# ML estimates for real and hypothetical materials

* (01-13)-oriented Ca<sub>3</sub>CeAl<sub>10</sub>Cu<sub>3</sub>Au<sub>4</sub> surface in P3m1: ML-DFT (PBEsol) E<sub>surf</sub> 1.2 J/m^2
* Ni5S4 in I-42m: ML-DFT (r2SCAN) enthalpy of formation -0.4 eV atom⁻¹
* Mn<sub>3</sub>CoCu<sub>6</sub>Si<sub>3</sub>Se<sub>13</sub> in Pmn2<sub>1</sub>: ML-DFT (r2SCAN) hole mass 1.5 mₑ
* HfSiO<sub>4</sub> covered by LaZr: ML-DFT (r2SCAN) (remark: a learned potential made the glass) unrelaxed work of separation 2.4 J/m^2
* Si<sub>26</sub>H<sub>20</sub>N<sub>2</sub>O<sub>4</sub>Se<sub>4</sub> in P-1: ML-r2SCAN+rVV10 hole mass 2.2 mₑ
* Cu (111)/rock salt-structured NbC (001): ML-r2SCAN+rVV10 (remark: this method failed a lab check) W<sub>sep</sub> 2.4 J/m^2
* Cmc21 Zn2PN3(100) on Fm-3m SrSe(100): ML-r2SCAN+rVV10 with HSE06 band edges valence band offset of the film with respect to the substrate -0.4 eV
* (114)-oriented Cs<sub>4</sub>NbO<sub>4</sub> surface in I-4: ML-r2SCAN+rVV10 work function 1.9 eV
* Ti<sub>2</sub>BiS in R-3m: ML-DFT (PBEsol) G 44 GPa
* Sr<sub>3</sub>As<sub>4</sub> (010)/Bi<sub>2</sub>S<sub>3</sub> (100): ML-r2SCAN+rVV10 (remark: this method failed a lab check) W<sub>sep</sub> 0.6 J/m^2
* TlLi<sub>2</sub>Mg<sub>6</sub>In<sub>3</sub>Te<sub>12</sub> in I-42m: ML-r2SCAN+rVV10 K<sub>0</sub> 31 GPa
* (10-1)-oriented Mg<sub>9</sub>Sc<sub>2</sub>O<sub>12</sub> surface in C2/m: ML-DFT (r2SCAN) E<sub>surf</sub> 1.1 J/m^2
* MoNi3 on 6H-SiC(0001): ML-DFT (r2SCAN) interfacial energy γ 1.4 J/m^2
* cubic La (111)/B (10-11): ML-r2SCAN+rVV10 (remark: this method failed a lab check) W<sub>sep</sub> 3.6 J/m^2
* VB/Ga<sub>2</sub>AsP (001) Schottky contact: ML-r2SCAN with HSE06 band edges (remark: this method failed a lab check) n-type SBH 1.0 eV
* CaNi<sub>5</sub>Si<sub>3</sub> in Cmcm: ML-DFT (r2SCAN) predicted band-gap energy 0.0 eV
* Hf3Sc4Al9Ga32 in C2: ML-DFT (r2SCAN) plasma energy 3.9 eV
* Mg<sub>4</sub>Nb<sub>2</sub>O<sub>9</sub> (0001)/WSe<sub>2</sub> (0001) interface: ML-r2SCAN+rVV10 with HSE06 band edges valence band offset of the film with respect to the substrate -1.1 eV
* amorphous HfO<sub>2</sub>-Y<sub>2</sub>O<sub>3</sub>-SiO<sub>2</sub> (19.3 mol% SiO<sub>2</sub> and 13.6 mol% Y<sub>2</sub>O<sub>3</sub>, balance HfO<sub>2</sub>): ML-DFT (r2SCAN) (remark: a learned potential made the glass) static dielectric constant ε<sub>0</sub> 16
* UCoC<sub>2</sub> in P4/nmm: ML-DFT (r2SCAN) ρ(300 K) 42 μΩ·cm
* BaS in Fm-3m, Sb on S's site: ML-DD-RSH-CAM (remark: further charges may be stable) (0/+) level relative to the valence band maximum 1.4 eV
* Au (110) contact to 1L arsenene: ML-r2SCAN+rVV10 unrelaxed work of separation W<sub>sep</sub> 1.0 J/m^2
* In<sub>6</sub>AgRh<sub>7</sub>O<sub>24</sub> in Pmma: ML-DFT (PBEsol) G 80 GPa
* GaP (110)/AuI (001): ML-r2SCAN+rVV10 (remark: this method failed a lab check) W<sub>sep</sub> 0.2 J/m^2
* β-Sc<sub>0.5</sub>Al<sub>0.5</sub>GaO<sub>3</sub>/β-AlGa<sub>0.75</sub>In<sub>0.25</sub>O<sub>3</sub> heterojunction on a (−201) β-Al<sub>0.5</sub>Ga<sub>1.5</sub>O<sub>3</sub> substrate: an ML model of a dielectric-dependent hybrid + SOC (remark: this method failed a lab check) conduction band offset of the second layer with respect to the first layer -0.2 eV
* CaRe2Al10 in Cmcm: ML-DFT (r2SCAN) predicted band-gap energy 0.0 eV
* InBi/β-Ga<sub>2</sub>O<sub>3</sub> (-201) Schottky contact: ML-r2SCAN with HSE06 band edges (remark: this method failed a lab check) n-type SBH 0.6 eV
* (10-11)-oriented TaNi<sub>2</sub>LiSn surface in P3m1: ML-DFT (r2SCAN) E<sub>surf</sub> 1.7 J/m^2
* (013)-oriented CaV<sub>2</sub>O<sub>6</sub> surface in Pnma: an ML model of the study of adsorption in HSE06+D4 (starting from r2SCAN's structures) HSE06-D4 E<sub>ad</sub> of O 3.3 eV
* AlSb<sub>0.6875</sub>As<sub>0.3125</sub>/Al<sub>0.625</sub>Ga<sub>0.375</sub>As<sub>0.5</sub>Sb<sub>0.5</sub> heterojunction on a (001) InP substrate: ML-HSE06 + SOC (remark: this method failed a lab check) conduction band offset of the second layer with respect to the first layer 0.1 eV
* ordered IrGa<sub>0.8</sub>Al<sub>0.2</sub> in C2/m: ML-DFT (r2SCAN) G 86 GPa
* Rh (111) contact to 1L GeS: ML-r2SCAN+rVV10 unrelaxed work of separation W<sub>sep</sub> 2.5 J/m^2